Surrogate-model predictions

surrogate HSE06 run on monoclinic HfO2 in P21/c, substitutional Ca on the Hf sublattice next to a Mo_Hf substitution (remark: shallow levels aren't counted) finished: E_C − ε(0/-1) = 2.6 eV
ML-predicted HSE06 run on 3C-SiC, Ge on Si's site next to Sn on C's site (remark: shallow levels aren't counted) finished: ε(+1/0) − E_V = 0.74 eV